Estimates for ideal, clean interfaces

With ML-predicted r2SCAN+rVV10, we obtain for Cs (111) [Im-3m] with a V (100) [Im-3m] overlayer a work of separation of 0.59 J/m².
With ML-predicted r2SCAN+rVV10, we obtain for Pm-3m CoAl(100) on Pm-3m LiTl(111) a work of separation of 2.97 J/m².
Calculations on NbAs (001) [I4$_1$md] with a TaSe$_3$ (001) [P2$_1$/m] overlayer with ML-predicted r2SCAN+rVV10 yield a work of separation of 3.37 J/m².
With ML-predicted r2SCAN+rVV10, we obtain for Fm-3m Rh(100) on Pnma IrSi(011) a work of separation of 4.22 J/m².
With ML-predicted r2SCAN+rVV10, we obtain for Ru (10-10) [P6$_3$/mmc] with an YbHg (110) [Pm-3m] overlayer a work of separation of 3.22 J/m².
Calculations on RuAl (110)/BaO (110) (rock salt type) with ML-predicted r2SCAN+rVV10 (remark: this method failed a lab check: a work of adhesion's change between two substrates) yield a work of separation of 1.25 J/m².
With ML-predicted r2SCAN+rVV10, we obtain for ZnSnF$_6$ (01-12) [R-3] with a ZrRh$_3$ (111) [Pm-3m] overlayer (remark: this method failed a lab check: work of separation) a work of separation of 0.96 J/m².
With ML-predicted r2SCAN+rVV10, we obtain for PrOCl (001) [P4/nmm] with a Sr$_3$As$_4$ (110) [Fdd2] overlayer a work of separation of 0.46 J/m².
With ML-predicted r2SCAN+rVV10, we obtain for CaTi$_2$O$_4$ (010) [Cmcm] with a TiB$_2$ (0001) [P6/mmm] overlayer a work of separation of 4.35 J/m².
With ML-predicted r2SCAN+rVV10, we obtain for Cmcm CaAg(010) on P6422 TaSi2(0001) a work of separation of 2.03 J/m².
With ML-predicted r2SCAN+rVV10, we obtain for P63/mmc Ti2AlN(0001) on P4/mmm MnIr(110) a work of separation of 5.34 J/m².
Calculations on C (100) [Fd-3m] with an YCu$_5$ (0001) [P6/mmm] overlayer with ML-predicted r2SCAN+rVV10 (remark: this method failed a lab check: work of separation) yield a work of separation of 3.48 J/m².